Estimates, from a fitted model

# ML-estimated mean atomic volume [Å³]; ML-estimated Young modulus [GPa]; ML-estimated heat of formation [eV/atom]; ML-estimated melting point T_m [K]
Ag4PtC3SeO: 16.9 40 0.06 991
I<sub>3</sub>N<sub>2</sub>O<sub>10</sub>: 15.3 30 -0.22 471
HfNiF<sub>6</sub> (No. 148): 14.3 60 -3.34 1271
K0.99Cs0.01VH2I2O9: 14.1 38 -1.17 650
PrB<sub>2</sub>Te<sub>0.2</sub>ClO<sub>3.8</sub>: 14.0 90 -2.87 1381
Te<sub>5</sub>H<sub>6</sub>C<sub>7</sub>O<sub>2</sub>: 16.4 15 0.08 566
CsCu<sub>2</sub>Si<sub>3</sub>H<sub>2</sub>N<sub>3</sub>O: 15.1 75 -0.94 1090
CsDyO<sub>2</sub>: 18.6 120 -2.98 2013
Cr0.05F6NaRb2Sc0.95: 15.9 64 -3.56 1246
VCS<sub>3</sub>NF<sub>6</sub>: 15.8 17 -1.36 371
AsSeP<sub>0.2</sub>I<sub>1.8</sub>F<sub>6</sub>: 21 14 -1.53 385
CrH<sub>5</sub>C<sub>6</sub>N<sub>2</sub>O<sub>4</sub>F (No. 14): 11.2 27 -0.67 606
Sr<sub>3</sub>TaGa<sub>3</sub>Ge<sub>2</sub>O<sub>14</sub>: 13.6 120 -2.68 1735
MnKDyS<sub>3</sub>: 25 54 -1.76 1527
NbGe2H8C8N4F6: 12.4 18 -0.77 530
Ti2Ir2GaSb: 17.5 170 -0.76 1747
AgBiH<sub>2</sub>IO<sub>2</sub>F<sub>3</sub>: 14.9 33 -1.31 611
K2As3S6: 26 21 -0.61 651
Fe<sub>4</sub>BH<sub>3</sub>Ru<sub>12</sub>O<sub>12</sub>: 10.8 150 -0.84 1304
NaTaV<sub>2</sub>S<sub>8</sub> (No. 14): 21 42 -0.96 1112
Cs2NiNbO4F: 18.5 57 -2.41 1459
Ca<sub>4</sub>MgB<sub>4</sub>H<sub>6</sub>Se<sub>2</sub>O<sub>18</sub>: 10.4 90 -2.23 1054
H<sub>16</sub>Si<sub>12</sub>SbO<sub>6</sub>N<sub>2</sub>Cl<sub>4</sub>: 15.5 22 -0.75 558
Na2Ca2MgH6: 14.1 58 -0.40 881
C<sub>2</sub>Fe<sub>2</sub>N<sub>2</sub>O: 13.5 65 -0.17 912
Sr<sub>2</sub>V<sub>2</sub>H<sub>2</sub>OF<sub>10</sub>: 12.4 66 -3.17 1027
Mn<sub>2</sub>Ag<sub>3</sub>O<sub>4</sub>: 12.9 78 -1.13 1381
VYb<sub>6.4</sub>Mo<sub>1.6</sub>: 28 50 0.03 1017
LuSbS<sub>4</sub>: 23 54 -1.04 1228
Ba<sub>3</sub>Sc<sub>2</sub>O<sub>6</sub>: 16.8 130 -3.41 1915
RbAs(SiO<sub>3</sub>)<sub>3</sub>: 14.3 100 -2.62 1347
Na<sub>2</sub>Sr<sub>2</sub>Pd<sub>2</sub>IS<sub>4</sub>F<sub>9</sub>: 18.5 34 -2.13 769